Machine-learning estimates, not calculations

We ran surrogate r2SCAN+rVV10 on fcc Pt(100) with a body-centered tetragonal In(001) overlayer and found that its work of separation (WoS) is 3.8 J m-2.
We ran surrogate r2SCAN+rVV10 on hexagonal ZnO(11-20) with an orthorhombic TiP2S6(100) overlayer and found that its work of separation (WoS) is 0.4 J m-2.
When tetragonal MoO2(101) with a B2 PrMg(111) overlayer is calculated with surrogate r2SCAN+rVV10, the work of separation (WoS) is 3.4 J m-2.
When monoclinic Nb2Se3(10-1) with a hexagonal Ti3Se4(10-10) overlayer is calculated with surrogate r2SCAN+rVV10, the work of separation (WoS) is 1.6 J m-2.
When hexagonal MoC(11-20) with a tetragonal CuAl2(211) overlayer is calculated with surrogate r2SCAN+rVV10, the work of separation (WoS) is 3.5 J m-2.
When Pnma ZrPtGe(100) on I41/amd YSi2(101) is calculated with surrogate r2SCAN+rVV10, the work of separation (WoS) is 3.4 J m-2.
We ran surrogate r2SCAN+rVV10 on hexagonal SrIn2P2(0001) with a SiO2(001) (P41212) overlayer and found that its work of separation (WoS) is 1.5 J m-2.
When I4/mmm Hf3Te2(001) on C2/m NbSb2(10-1) is calculated with surrogate r2SCAN+rVV10, the work of separation (WoS) is 0.4 J m-2.
We ran surrogate r2SCAN+rVV10 on C2/m Sc2Si2O7(010) on P-3m1 SnSe2(0001) and found that its work of separation (WoS) is 0.4 J m-2.
When Cmcm BaZnOS(011) on I4/mmm Tb2O2Te(102) is calculated with surrogate r2SCAN+rVV10, the work of separation (WoS) is 1.2 J m-2.
When tetragonal NbPd3(112) with an orthorhombic Ta5B6(010) overlayer is calculated with surrogate r2SCAN+rVV10, the work of separation (WoS) is 4.8 J m-2.
When hexagonal Pd2Ge(11-21) with a cubic NdB6(111) overlayer is calculated with surrogate r2SCAN+rVV10, the work of separation (WoS) is 1.9 J m-2.
When tetragonal MnO2(100) with a cubic SrZrO3(100) overlayer is calculated with surrogate r2SCAN+rVV10, the work of separation (WoS) is 1.4 J m-2.
When cubic Ge(110) with a hexagonal Zr5Si3(10-10) overlayer is calculated with surrogate r2SCAN+rVV10 (remark: this method failed a lab check: work of separation), the work of separation (WoS) is 3.2 J m-2.
We ran surrogate r2SCAN+rVV10 on cubic ScAl3(110) with a tetragonal BaNb4O6(100) overlayer and found that its work of separation (WoS) is 2.3 J m-2.
When a Co(0001) coating on B-ended aluminium diboride-structured VB2(0001) is calculated with surrogate r2SCAN+rVV10 (remark: this method has passed no lab check, and failed one on pairs that react), the interfacial cleavage energy is 4.9 J m-2.